formula & symmetry & system & method & defect formation energy [eV] \\
\hline
Zr$_{3}$Ge$_{4}$ & R-3 & neutral $\mathrm{v_{Zr}}$, Zr-rich & ML-DFT (r2SCAN) & 2.83 \\
SrYPtPd & F-43m & neutral $\mathrm{v_{Pt}}$, Pt-rich & ML-DFT (r2SCAN) & 1.87 \\